# Machine-learning estimates (not calculations)

The (331) face of NbRu2 (space group Fd-3m) was studied in ML-r²SCAN, where its work function equals 4.29 eV.